A fitted model's guesses for materials that may not exist (not simulated directly):

When WTe₂(001) (Pmn2₁) on top of Ga₂AsP(100) (P-4m2) [zincblende (110)] is calculated with ML-r2SCAN+rVV10 with HSE06 band edges (remark: this method failed a lab check), the electron barrier height is 1.12 eV.
We ran ML-HSE06 on LaHIF (R-3m, no. 166) and found that its predicted Eg is 4.32 eV.
When NH4Cl (P4/nmm) is calculated with ML-r2SCAN+rVV10, the me* is 0.44 m0.
When ZnCu2Hg2Pd13 (Pm) is calculated with ML-r²SCAN, the formation enthalpy is -0.14 eV per atom.
We ran ML-r2SCAN+rVV10 on non-crystalline hafnium aluminum yttrium oxide (Hf₀.₇₂Al₀.₁₄Y₀.₁₄O₁.₈₆) (remark: a learned potential made the glass) and found that its volumetric mass density is 8.25 g/cc.
We ran ML-r2SCAN+rVV10 with HSE06 band edges on the In(101)/SnO(001) (litharge type) interface and found that its electron barrier height is -0.36 eV.
We ran ML-r2SCAN+rVV10 on Mg3CdS4 (P-43m) and found that its shear modulus is 19.5 GPa.
We ran ML-r²SCAN on the (010) surface of WNbSi3 (Cmcm) and found that its adsorption energy E_ads of H at the r2SCAN level is -0.24 eV.